Properties predicted by machine learning for possibly hypothetical materials:

We ran ML-DFT-HSE06 on the (010) surface of HgMg3S4 (Pmn21) (from the bulk band edges) and found that its IP is 7.09 eV.
When a Ni3Mo/a-ZrO2 gate stack, with 7 O/nm² at the interface is calculated with ML-DFT-r2SCAN (remark: a learned potential made the glass; this method failed a lab check), the effective metal work function is 4.97 eV.
When the (001) surface of HGaC9Te2 (C2/m) is calculated with ML-r2SCAN+rVV10, the work function Φ is 4.29 eV.
When Bi2GeO8Te (P-1) is calculated with ML-r2SCAN+rVV10, the B0 is 133 GPa.
When ScB2 on InGaP2(110) is calculated with ML-DFT-r2SCAN, the interface energy per unit area is 0.79 J/m2.
When a copper-on-praseodymium antisite defect in cubic CuPrTe2 (Fd-3m, #227) (in the growth limit that most favours this defect) is calculated with ML-r2SCAN+rVV10 with HSE06 band edges (remark: further charges may be stable), the formation energy with the Fermi level at midgap is 1.14 eV.
When AlCoWZr (F-43m) is calculated with ML-DFT-HSE06, the estimated bandgap is 0.07 eV.
We ran ML-DFT-r2SCAN on Ge2Mg2N5Sc (P-1) (remark: without LO-TO splitting) and found that its highest phonon wavenumber at q = 0 (without LO–TO splitting) is 812 cm-1.
When a-Hf0.47Al0.38Zr0.15O1.81 is calculated with ML-r2SCAN+rVV10 (remark: a learned potential made the glass), the Young's modulus (Y) is 152 GPa.
We ran ML-r2SCAN+rVV10 with HSE06 band edges on Ir(111) in contact with WO3(−101) (monoclinic tungsten trioxide type) and found that its n-type barrier height is 0.08 eV.
We ran ML-r2SCAN+rVV10 with HSE06 band edges on monolayer ZrNCl on a Bi(01-12) electrode (remark: this method failed a lab check) and found that its n-type barrier height is 0.19 eV.
When the (010) surface of Bi3N2Sr7 (Cmmm) is calculated with ML-r2SCAN+rVV10, the work function Φ is 3.34 eV.
We ran ML-DFT-HSE06 on a-Pb14S17Te69 (remark: a learned potential made the glass) and found that its estimated bandgap without tail states is 1.26 eV.
When C4H12F6N2Ge (C2/c) is calculated with ML-r2SCAN+rVV10, the electron band mass is 1.25 m_e.
We ran ML-DFT-r2SCAN on the (11-20) surface of BeCO2Sc2 (P6_3mc) and found that its IP is 3.67 eV.
We ran ML-DFT-r2SCAN on magnesium orthotitanate (P4_122) and found that its mean linear CTE at room temperature is 7.7 ppm/K.
When a-Si0.75P0.16Zn0.05La0.04O2.01 is calculated with ML-r2SCAN+rVV10 (remark: a learned potential made the glass), the volumetric mass density is 2.51 g cm⁻³.
We ran ML-r2SCAN+U on Ge2H4Ni2O9Zn (P31m) and found that its hole effective mass mp* is 4.7 m_e.
We ran ML-r2SCAN+rVV10 on Ir2Pt3Rb14Te10 (Pbcn) and found that its B0 is 21.4 GPa.
When the NiAl/3C-SiC(001) interface is calculated with ML-r2SCAN with HSE06 band edges (remark: this method failed a lab check), the n-type barrier height is 0.61 eV.
We ran ML-r2SCAN+U on the (10-1) surface of FeO12Sb4 (P1) and found that its IP is 7.56 eV.
We ran ML-DFT-r2SCAN on amorphous Fe73Co15B5P7 (remark: a learned potential made the glass; the modulus is about 15% above a fully relaxed glass's) and found that its Young's modulus (Y) is 150 GPa.
When CsK2LuNb2O8 (P-3) is calculated with ML-r2SCAN+rVV10, the B0 is 47.0 GPa.
We ran ML-r2SCAN+rVV10 on a-Ta0.61Al0.27Ti0.12O2.17 (remark: a learned potential made the glass) and found that its formation energy per atom is -3.09 eV atom⁻¹.
When AuS2Sc (I-4) is calculated with ML-DFT-r2SCAN, the optical dielectric constant is 6.93.
When a tetragonal Pd4S(001)/tetragonal CuAlSe2(101) stack is calculated with ML-r2SCAN+rVV10 (remark: this method failed a lab check), the work of separation is 1.83 J/m2.
When the Hg0.6875Mg0.3125Se0.625Te0.375/In0.1875Ga0.8125As0.25Sb0.75 heterojunction on a (001) GaSb substrate is calculated with ML-HSE06 + spin-orbit coupling (remark: this method failed a lab check), the ΔEv (Hg0.6875Mg0.3125Se0.625Te0.375 relative to In0.1875Ga0.8125As0.25Sb0.75) is -0.63 eV.
We ran ML-DFT-r2SCAN on a-Ge16Sb18Si9Te57 (remark: a learned potential made the glass) and found that its εs is 27.3.
When diffusion of interstitial N in Ga2In2NSb3 (R-3m) (path: the easiest) is calculated with ML-r2SCAN on a learned potential's paths, the diffusion barrier is 1.19 eV.
When Hf2KN3 (I4/mmm) is calculated with ML-r2SCANh, the formation energy from the elements is -1.59 eV atom⁻¹.
We ran ML-r2SCAN+rVV10 with HSE06 band edges on a monoclinic NbTe2(20-1) contact to tetragonal BaSe3(001) (remark: this method failed a lab check) and found that its n-type barrier height is 0.57 eV.
We ran ML-DFT-r2SCAN on the (01-15) surface of N4Si2W (R-3m) and found that its surface energy per unit area is 2.29 J/m2.